Compound	Theory	Remark	Density [g/cm³]
amorphous In38Al22Sn23Zn17 oxide	ML-r2SCAN+rVV10	a learned potential made the glass	5.94
glassy (Si0.89Hf0.11)O2	ML-r2SCAN+rVV10	a learned potential made the glass	2.83
amorphous As51Ge5Te33S11	ML-r2SCAN+rVV10	a learned potential made the glass	4.90
glassy germanium-antimony-tellurium (25 at.% Ge, 28 at.% Sb and 47 at.% Te)	ML-r2SCAN+rVV10	a learned potential made the glass	5.74
glassy Ti-Zr-Nb-O (cation ratio Ti:Zr:Nb = 56:30:14)	ML-r2SCAN+rVV10	a learned potential made the glass	4.57
glassy Zr27.7Al7.4P3.9O30.5N30.5	ML-r2SCAN+rVV10	a learned potential made the glass	4.99
glassy tungsten-phosphorus-carbon (43 at.% W, 6 at.% P and 51 at.% C)	ML-DFT-r2SCAN	a learned potential made the glass	12.61
glassy La-doped ZrO2 (15 cation % La)	ML-r2SCAN+rVV10	a learned potential made the glass	5.64
glassy tantalum-phosphorus-carbon (11 at.% Ta, 5 at.% P and 84 at.% C)	ML-DFT-r2SCAN	a learned potential made the glass	6.35
amorphous Ti65Al20Nb15	ML-DFT-r2SCAN	a learned potential made the glass	4.90
amorphous B54Al27Sc14Mg5 oxide	ML-r2SCAN+rVV10	a learned potential made the glass	2.60
glassy bismuth-indium-antimony-selenium (16 at.% Bi, 6 at.% In, 20 at.% Sb and 58 at.% Se)	ML-r2SCAN+rVV10	a learned potential made the glass	5.69
amorphous Si48Al29B23 oxynitride with 17% N	ML-r2SCAN+rVV10	a learned potential made the glass	2.44
amorphous Si76Al13P11 oxide	ML-r2SCAN+rVV10	a learned potential made the glass	2.28
glassy germanium-tellurium-selenium (37 at.% Ge, 49 at.% Te and 14 at.% Se)	ML-r2SCAN+rVV10	a learned potential made the glass	5.20
glassy (Ta0.85Nb0.15)2O5	ML-r2SCAN+rVV10	a learned potential made the glass	6.95